Learned estimates of DFT results:

Q: What does ML-r²SCAN give for Pt3SnSe2S2 [C2]?
A: The √⟨v_F²⟩ is 2.7 ×10⁵ m/s.

Task: estimate the ML-r²SCAN result for PtSnIrSe6 [P-31c].
Answer: resistivity × MFP along the best axis 31 ×10⁻¹⁶ Ω m²

Q: What does ML-r2SCAN+rVV10, against HSE06's band edges give for a tellurium-site vacancy in Ba3Ge4Te [Pnma]?
A: The deepest defect energy level (above the VBM or below the CBM, whichever is closer) is 0.5 eV.

Q: What does ML-r2SCAN+rVV10 give for amorphous Sn59Ge29Zn12 oxide (remark: a learned potential made the glass)?
A: The avg. bond length is 1.99 Å.

Q: What does ML-r2SCAN with spin–orbit coupling give for Rb4(H3AsO4)(HSO4)2(SO4) [P-1]?
A: The valence-band spin-splitting coefficient α is 0.000 eV Å.

Task: estimate the ML-r²SCAN result for NiAsAu6 [P4/mmm].
Answer: reflectance at 633 nm 65 %

Task: estimate the ML-r²SCAN result for the (1 1 -1) BeSnAsP surface [Cc].
Answer: occupied surface-state level above the bulk VBM 0.19 eV

Task: estimate the ML-r2SCAN+rVV10 result for KMgF3 (100) (Pm-3m)/SrAs (10-10) (P-62m).
Answer: interface dipole (ID) -0.6 eV

Task: estimate the ML-r²SCAN result for HgLa5Zn3 [P6_3/mcm].
Answer: ρ0λ product 24 ×10⁻¹⁶ Ω m²

Q: What does ML-r2SCAN shifted to the HSE06 gap give for Cs2Ce(NO3)6 [P21/c]?
A: The direct absorption onset at α = 1 μm⁻¹ is 3.5 eV.

Q: What does ML-r²SCAN give for CaSn3O6 [Cmmm]?
A: The vibrational contribution to the free energy at 600 K is -65 meV per atom.

Q: What does ML-r²SCAN give for TmAl3V4Zn10 [I4/mmm]?
A: The resistivity × MFP along the best axis is 29 ×10⁻¹⁶ Ω m².

Task: estimate the ML-GGA-PBEsol result for ThRh3Au2 [P-3m1].
Answer: density 15 g cm⁻³

Q: What does ML-r²SCAN give for GdCu [P4/mmm]?
A: The reflectance at 633 nm is 50 %.

Q: What does ML-r²SCAN give for Sr4Cd4Ge19 [C2/m]?
A: The net magnetization is 0.00 μB per atom.

Q: What does ML-r²SCAN give for Ni3Al2Ge4 [C2/m]?
A: The T_Debye is 405 K.

Task: estimate the ML-r²SCAN result for Nd3Bi [Pm-3m].
Answer: reflectance at 550 nm 54 %

Q: What does ML-r²SCAN give for Co4PdSe8 [C2/m]?
A: The solar absorptance of an opaque sample is 49 %.

Task: estimate the ML-r2SCAN+rVV10 result for Rb14TaN6O4F29 [P4_2/nmc].
Answer: energy of the next conduction band above the lowest one 0.0 eV

Q: What does ML-r2SCAN+rVV10 shifted to the HSE06 gap give for C17H20AlNS [P-1]?
A: The direct absorption onset at α = 10 μm⁻¹ is 3.7 eV.

Q: What does ML-r²SCAN give for BaRh2ZnSn [I-4m2]?
A: The absorptive part of the interband relative permittivity at 3 eV is 9.

Task: estimate the ML-r2SCAN+rVV10 result for CdGa2S4 [P-3m1].
Answer: hole effective mass in the ab plane 1.1 mₑ

Q: What does ML-r2SCAN+U+rVV10 shifted to the HSE06 gap give for Sr3Ge2O5(OH)4 [P31m]?
A: The refractive index n (λ = 589 nm) is 1.7.

Task: estimate the ML-r²SCAN result for Ba2Au3Ge [Fmmm].
Answer: ε′(633 nm) -5

Q: What does ML-r²SCAN give for Sc4AgC2S [P-6m2]?
A: The density of states at the Fermi level is 0.33 per eV per atom.

Task: estimate the ML-HSE result for MgSnP2O7 [P2_1/c].
Answer: optical reflectivity at photon energies below Eg 0.07

Task: estimate the ML-r²SCAN result for SrCaMg2Si2 [P-3m1].
Answer: vibrational contribution to the free energy at 600 K -142 meV per atom

Q: What does ML-r²SCAN give for BiRhCaGa [F-43m]?
A: The reflectance at 450 nm is 46 %.

Q: What does ML-r²SCAN give for HoCo3B2 [P6/mmm]?
A: The density is 9 g cm⁻³.

Task: estimate the ML-r²SCAN result for Pd8Cl2Sb [C2/m].
Answer: density of states at the Fermi level 0.47 per eV per atom

Task: estimate the ML-r²SCAN result for CeYMn4Ag2 [Fmmm].
Answer: incompressibility K 66 GPa

Q: What does ML-r2SCAN+rVV10 give for Os(0001) on YTaO4(010) (M′-fergusonite structure) (remark: this method failed a lab check)?
A: The wetting angle θ is 139 °.